Within ML-r²SCAN, O$_7$Pa$_2$Ra$_2$ in Pm is found to have a K$_0$ of 101 GPa.
Within ML-HSE06, La$_2$O$_3$ in Ia-3 is found to have a high-frequency dielectric constant ε$_∞$ of 3.74.
Within ML-r2SCAN+rVV10, amorphous In$_{0.74}$Mg$_{0.16}$Ca$_{0.1}$O$_{1.27}$N$_{0.067}$ (remark: a learned potential made the glass) is found to have a formation energy of -1.96 eV/atom.
a crystalline CuIr gate electrode on Al$_2$O$_3$, interfacial oxygen 2 nm⁻² was studied in ML-r²SCAN (remark: a learned potential made the glass), where its unrelaxed interfacial separation energy per unit area equals 1.51 J m-2.
Rh16Pd7Ge in Cm was studied in ML-r²SCAN, where its E$_f$ equals 0.01 eV/atom.
Within ML-HSE06, amorphous Si$_{0.95}$La$_{0.05}$O$_{0.987}$N$_{0.658}$ (remark: a learned potential made the glass) is found to have a predicted energy gap including band tails of 4.40 eV.
CuO$_4$Zn$_3$ in Pmn2$_1$ was studied in ML-r2SCAN+U (remark: without LO-TO splitting), where its highest phonon wavenumber at q = 0 (without LO–TO splitting) equals 572 cm⁻¹.
the junction between β-(Al$_{0.25}$Ga$_{0.75}$)$_2$O$_3$ and β-Al$_{0.75}$In$_{0.5}$Ga$_{0.75}$O$_3$ (substrate: β-Al$_{0.25}$Ga$_{1.75}$O$_3$(010)) was studied in an ML model of a dielectric-dependent hybrid + spin-orbit coupling (remark: this method failed a lab check), where its valence band offset of β-Al$_{0.5}$Ga$_{1.5}$O$_3$ with respect to β-Al$_{0.75}$In$_{0.5}$Ga$_{0.75}$O$_3$ equals 0.00 eV.
Within ML-r²SCAN, InO$_3$Sm in P6$_3$cm is found to have a hole effective mass m$_h$* of 3.4 m₀.
CrO$_6$SmTe in R-3m was studied in ML-r2SCAN+U, where its shear modulus equals 73 GPa.
Ca on F's site in Ca7BeNb8F48 in P1 was studied in ML-r2SCAN with HSE06 band edges (remark: further charges may be stable), where its charge-state transition level (0/-) referenced to the VBM equals 2.23 eV.
Within ML-r2SCAN+rVV10, a V(110) coating on α-cristobalite-type SiO$_2$(001) (remark: this method failed a lab check) is found to have an interfacial cleavage energy of 3.06 J m-2.
Within ML-HSE06, K2NaPaSi2O8 in P-1 is found to have a predicted energy gap of 5.18 eV.
InO$_4$Ta in P2/c was studied in ML-r2SCANh, where its ε$_s$ equals 16.2.
amorphous Al35As19Se30S16 was studied in ML-r2SCAN+rVV10 (remark: a learned potential made the glass), where its modulus of elasticity in tension equals 41.8 GPa.
Within ML-r2SCAN with HSE06's shift, amorphous 56SiO$_2$–44HfO$_2$ (mol%) (remark: a learned potential made the glass; this method failed a lab check) is found to have a predicted E$_{Tauc}$ of 6.07 eV.
Within ML-HSE06, Cs2Te in Fm-3m is found to have a predicted energy gap of 2.62 eV.
Within ML-HSE06, amorphous Ge$_{31}$Se$_{40}$S$_{29}$ (remark: a learned potential made the glass) is found to have a predicted bandgap without tail states of 2.54 eV.
A neutral lanthanum vacancy in Al$_6$CoLa in P4/mmm (La-rich) was studied in ML-r²SCAN, where its formation enthalpy equals 4.12 eV.
Within ML-r²SCAN, Al$_2$Ba$_2$Ru$_3$ in Cmmm is found to have a predicted energy gap of 0.00 eV.
Tm/Au site exchange in Au$_5$La$_3$Tm$_2$Zn$_3$ in P2$_1$ (charge: 0) was studied in ML-r²SCAN, where its E$_f$ (close antisite pair) equals 1.63 eV.
A zinc-on-gallium substitution in AgAu$_2$Ga$_6$Li$_3$O$_{12}$ in P-31m was studied in an ML model of the study of a defect (r2SCAN, against HSE06's band edges) (remark: further charges may be stable), where its defect formation energy E$_f$ (E$_F$ at midgap, most favorable chemical potentials) equals -0.28 eV.
Within ML-r2SCAN+U, Zn7Ni8InO16 in R-3m is found to have a predicted energy gap of 0.00 eV.
Within ML-r²SCAN, amorphous Si42Al36Sc22 oxynitride with 10% N (remark: a learned potential made the glass) is found to have a predicted energy gap including band tails of 3.60 eV.